Learned estimates of DFT results for known or invented materials (not calculations).

Calculations on Mg2CeRbKSe4 [C2/m] with ML-r2SCAN+SOC yield a valence spin splitting coefficient α of 0.000 eV Å.

With ML-r2SCAN+SOC, we obtain for BaSnSiO5 [C2/c] a valence spin splitting coefficient α of 0.000 eV Å.

Calculations on ordered Ba2.25Sr0.75TeNO [P21] with ML-r2SCAN+SOC yield a valence spin splitting coefficient α of 0.135 eV Å.

Calculations on the cadmium lanthanum hafnium oxide CdLa2HfO6 [P21/c] with ML-r2SCAN+SOC yield a valence spin splitting coefficient α of 0.000 eV Å.